Estimates for ideal, clean interfaces

Within ML-predicted r2SCAN+rVV10, P-6m2 NbN(10-11) on P63/mmc Co(0001) is found to have a work of interfacial separation of 4.1 J m⁻².

a cubic Laves phase MgCu2(100)/cubic MgPd(100) stack was studied in ML-predicted r2SCAN+rVV10, where its work of interfacial separation equals 3 J m⁻².

Within ML-predicted r2SCAN+rVV10, P63/mmc Hf(10-11) on C2/c Pd5B2(100) is found to have a work of interfacial separation of 4.1 J m⁻².

Within ML-predicted r2SCAN+rVV10, an orthorhombic HfSi(110)/L12 NbRh3(100) stack is found to have a work of interfacial separation of 4.2 J m⁻².